Approximate values from a learned model for real and hypothetical materials (not simulated directly).

Task: estimate the ML-r2SCAN+rVV10 result for Ba4Sb2O(101)/RbLaO2(0001) (remark: this method failed a lab check).
Answer: work of separation 0.73 J/m²

Q: What does ML-r2SCAN+rVV10 give for Fm-3m ZrC(100) on P-43m Cu3NbSe4(110) (remark: this method failed a lab check)?
A: The work of separation is 0.97 J/m².

Q: What does ML-r2SCAN+rVV10 give for Pm-3m AuZn(100) on Fm-3m ZrN(100) (remark: this method failed a lab check)?
A: The work of separation is 2.13 J/m².

Q: What does ML-r2SCAN+rVV10 give for Fe(111)/CuInSe2(101) (remark: this method failed a lab check)?
A: The work of separation is 2.23 J/m².

Q: What does ML-r2SCAN+rVV10 give for hexagonal NbN(10-10)/BaMoO4(101) (remark: this method failed a lab check)?
A: The work of separation is 0.38 J/m².

Q: What does ML-r2SCAN+rVV10 give for Sr3SiO(010)/Si2N2O(110) (remark: this method failed a lab check)?
A: The work of separation is 2.49 J/m².

Q: What does ML-r2SCAN+rVV10 give for Ti2AlN(0001)/Hf5Ge3(10-10) (remark: this method failed a lab check)?
A: The work of separation is 4.32 J/m².

Task: estimate the ML-r2SCAN+rVV10 result for YSi(010)/cubic C(100), coincidence cell 3 (remark: this method failed a lab check).
Answer: work of separation 3.33 J/m²

Task: estimate the ML-r2SCAN+rVV10 result for NiGe(101)/ZnAl2S4(110) (remark: this method failed a lab check).
Answer: work of separation 1.05 J/m²

Q: What does ML-r2SCAN+rVV10 give for R-3m LiPb(01-12) on Ia-3 Sc2O3(110) (remark: this method failed a lab check)?
A: The work of separation is 0.93 J/m².

Q: What does ML-r2SCAN+rVV10 give for ZrSi2(001)/Ru2Si(001) (remark: this method failed a lab check)?
A: The work of separation is 3.85 J/m².

Task: estimate the ML-r2SCAN+rVV10 result for MnGa(001)/SrTiO3(100) (remark: this method failed a lab check).
Answer: work of separation 2.28 J/m²

Q: What does ML-r2SCAN+rVV10 give for CdO(100)/SnO2(100) (remark: this method failed a lab check)?
A: The work of separation is 0.99 J/m².

Task: estimate the ML-r2SCAN+rVV10 result for Na(100)/MnIr(110) (remark: this method failed a lab check).
Answer: work of separation 1.53 J/m²

Q: What does ML-r2SCAN+rVV10 give for Ca4Bi2O(001)/Ba2SnO4(001), coincidence cell 2 (remark: this method failed a lab check)?
A: The work of separation is 0.68 J/m².

Q: What does ML-r2SCAN+rVV10 give for Cd(0001)/hexagonal BN(0001) (remark: this method failed a lab check)?
A: The work of separation is 0.37 J/m².

Q: What does ML-r2SCAN+rVV10 give for hexagonal BN(0001)/LuS(100) (remark: this method failed a lab check)?
A: The work of separation is 0.44 J/m².

Q: What does ML-r2SCAN+rVV10 give for Fm-3m VH2(111) on Fd-3m Si(100) (remark: this method failed a lab check)?
A: The work of separation is 1.75 J/m².

Task: estimate the ML-r2SCAN+rVV10 result for Sr3SnO(111)/ZnF2(101), coincidence cell 2 (remark: this method failed a lab check).
Answer: work of separation 2.01 J/m²

Task: estimate the ML-r2SCAN+rVV10 result for Ag(110)/Ag(111) (remark: this method failed a lab check).
Answer: work of separation 2.13 J/m²

Task: estimate the ML-r2SCAN+rVV10 result for Cu(100)/Ag2MgGeS4(110) (Pmn21) (remark: this method failed a lab check).
Answer: work of separation 1.26 J/m²

Task: estimate the ML-r2SCAN+rVV10 result for P63/mmc Lu(0001) on R-3c Al2O3(0001) (remark: this method failed a lab check).
Answer: work of separation 2.29 J/m²

Task: estimate the ML-r2SCAN+rVV10 result for P4/mmm FePt(100) on P31c Si3N4(10-10) (remark: this method failed a lab check).
Answer: work of separation 2.90 J/m²

Q: What does ML-r2SCAN+rVV10 give for Pt(111)/La3TaO7(110), coincidence cell 2 (remark: this method failed a lab check)?
A: The work of separation is 1.27 J/m².

Task: estimate the ML-r2SCAN+rVV10 result for Cu2MgSiSe4(010)/ZrPtGe(001) (remark: this method failed a lab check).
Answer: work of separation 1.44 J/m²

Task: estimate the ML-r2SCAN+rVV10 result for Zr5Te6(10-10)/Zr2Ni(101) (remark: this method failed a lab check).
Answer: work of separation 2.44 J/m²

Q: What does ML-r2SCAN+rVV10 give for CuAl(001)/Ba2TiO4(10-1) (remark: this method failed a lab check)?
A: The work of separation is 1.36 J/m².

Q: What does ML-r2SCAN+rVV10 give for SrSiO3(10-1)/Si(110) (remark: this method failed a lab check)?
A: The work of separation is 1.10 J/m².

Q: What does ML-r2SCAN+rVV10 give for Zn2SnO4(001) [spinel (100)]/V2AlC(0001) (remark: this method failed a lab check)?
A: The work of separation is 3.50 J/m².

Task: estimate the ML-r2SCAN+rVV10 result for Fm-3m Cs2PbCl6(100) on Imm2 Cu2GeTe3(101) (remark: this method failed a lab check).
Answer: work of separation 0.27 J/m²

Task: estimate the ML-r2SCAN+rVV10 result for Pa-3 RuS2(100) on F-43m AlSb(110) (remark: this method failed a lab check).
Answer: work of separation 1.15 J/m²

Task: estimate the ML-r2SCAN+rVV10 result for InTe(110)/B(10-11) (remark: this method failed a lab check).
Answer: work of separation 1.92 J/m²